Learned estimates of DFT results for materials that may not exist.

AgHgMoF6 (P-31c)
functional: ML-r2SCAN+U
remark: without LO-TO splitting
ω_max(Γ): 509 cm-1

In0.875Al0.125As0.25P0.75/In0.4375Al0.125Ga0.4375As heterostructure (substrate: InP(001))
functional: ML-HSE06 + spin-orbit coupling
remark: this method failed a lab check
valence band step from In0.4375Al0.125Ga0.4375As to In0.875Al0.125As0.25P0.75: -0.3 eV

tetragonal BeSiAs2 (I-42d), Li(Be), in the growth that favours it most
functional: ML-r2SCAN with HSE06 band edges
remark: further charges may be stable
formation energy with the Fermi level at midgap: 0.7 eV

tetragonal AgNiVO4 (silver nickel vanadium oxide) (P4/nbm), v(Ni)^{×}, Ni-rich
functional: ML-r²SCAN
energy of formation: 3.7 eV

CaPt2ZnSi (P4/nmm), (103) surface
functional: ML-r²SCAN
r²SCAN adsorption energy of OH: -1.5 eV

β-Al0.25In0.5Ga1.25O3/β-Ga1.75Al0.25O3 heterostructure (substrate: β-Ga2O3(001))
functional: an ML model of a dielectric-dependent hybrid + spin-orbit coupling
remark: this method failed a lab check
conduction band step from β-Al0.25In0.5Ga1.25O3 to β-Al0.25Ga1.75O3: 0.4 eV

orthorhombic Nb2Ga6GeMo2S17 (Cmce), V(S), in the growth that favours it most
functional: ML-r2SCAN with HSE06 band edges
remark: further charges may be stable
formation energy with the Fermi level at midgap: 1.8 eV

AlP/In0.1875Al0.8125As0.4375P0.5625 heterostructure (substrate: GaSb(001))
functional: ML-HSE06 + spin-orbit coupling
remark: this method failed a lab check
conduction band step from AlP to In0.1875Al0.8125As0.4375P0.5625: 0.2 eV

amorphous Ge47In9Se44
functional: ML-r2SCAN+rVV10
remark: a learned potential made the glass
density (d): 5.1 g cm⁻³

Rh3NiBe3 (I4mm), (001) surface
functional: ML-RPBE
ΔE_ads(CO) at the RPBE level: -1.9 eV

PaNb2 (P6/mmm), (10-12) surface
functional: ML-r2SCAN+rVV10
E_vac − EF: 3.6 eV

Nb3Ge on BP(001)
functional: ML-r2SCAN with HSE06 band edges
remark: this method failed a lab check
φBn: 1.0 eV

monoclinic LaBi3Se6 (lanthanum bismuth selenide) (P21/m), Fe(La)
functional: ML-HSE
remark: further charges may be stable
(-/0) level relative to the valence band maximum: 0.2 eV

GaSb/In0.9375Al0.0625As on InP(001)
functional: ML-HSE06 + spin-orbit coupling
remark: this method failed a lab check
valence band step from In0.9375Al0.0625As to GaSb: 0.8 eV

GaSb0.5As0.5/In0.0625Al0.25Ga0.6875As0.75P0.25 heterostructure (substrate: In0.0625Al0.9375As(001))
functional: ML-HSE06 + spin-orbit coupling
remark: this method failed a lab check
valence band step from In0.0625Al0.25Ga0.6875As0.75P0.25 to GaAs0.5Sb0.5: 0.8 eV

bilayer Ni2PTe2
functional: ML-r2SCAN+rVV10
remark: this method failed a lab check
work of separation: 0.36 J/m2

hexagonal Cs2Mo3O9(SeO3) (P63)
functional: ML-r²SCAN
mh: 11 m₀

orthorhombic Ca2PbO3 (calcium lead oxide) (Pnma)
functional: ML-r²SCAN
mh: 1.0 m₀

tetragonal Li3CuH4 (lithium copper hydride) (I-42m)
functional: ML-r2SCAN+rVV10
mh: 1.0 m₀

orthorhombic perovskite NaMgF3(001) deposited on Zn2Al2O5(010) [Ima2]
functional: ML-r2SCAN+rVV10 with HSE06 band edges
valence band step from Zn2Al2O5 to NaMgF3: -3.6 eV

HfO2–HfMg interface
functional: ML-r²SCAN
remark: a learned potential made the glass; this method failed a lab check
EWF: 3.3 eV

orthorhombic SrYAgSe3 (strontium yttrium silver selenide) (Cmc21), (010) surface plane
functional: ML-r2SCAN+rVV10
surface formation energy: 0.7 J/m2

tetragonal Sr5TaCrHg2N8 (P4/mmm)
functional: ML-r²SCAN
direction-averaged coefficient of linear thermal expansion (CLTE) at 300 K: 11 ppm/°C

monoclinic magnesium metavanadate (MgV2O6) (C2/m), oxygen vacancy hopping, ion charge: -2, path: the easiest
functional: ML-HSE06 on a learned potential's paths
E_mig: 0.4 eV

fcc Au(110)/cubic TbNiSb(110), fit 3
functional: ML-r2SCAN+rVV10
remark: this method failed a lab check
work of separation: 2.5 J/m2

monoclinic W23RuRh48 intermetallic (Pm), (100) surface plane
functional: ML-r²SCAN
surface formation energy: 2.8 J/m2

AlSb/Ga0.375Al0.625Sb heterostructure (substrate: InP(001))
functional: ML-HSE06 + spin-orbit coupling
remark: this method failed a lab check
valence band step from Al0.625Ga0.375Sb to AlSb: -0.2 eV

Zn0.4375Cd0.5625S0.25Te0.75/In0.9375Al0.0625P on In0.8125Ga0.1875P(110)
functional: ML-HSE06 + spin-orbit coupling
remark: this method failed a lab check
conduction band step from Zn0.4375Cd0.5625S0.25Te0.75 to In0.9375Al0.0625P: -0.2 eV

trigonal SrMg2N2(10-11) covered by face-centered cubic Ag(110)
functional: ML-r2SCAN+rVV10 with HSE06 band edges
remark: this method failed a lab check
φBn: 1.8 eV

AlFeWO6 (P-31c)
functional: ML-r2SCAN+U
bulk modulus B0: 212 GPa

monoclinic K2YNpTe4 (potassium yttrium neptunium telluride) (P2/m)
functional: ML-r2SCAN+rVV10
estimated band gap Eg: 1.0 eV

a-Al2O3-Sc2O3-HfO2 (31.4 mol% Sc2O3 and 30.5 mol% HfO2, balance Al2O3)
functional: ML-r²SCAN
remark: a learned potential made the glass
ε(0): 15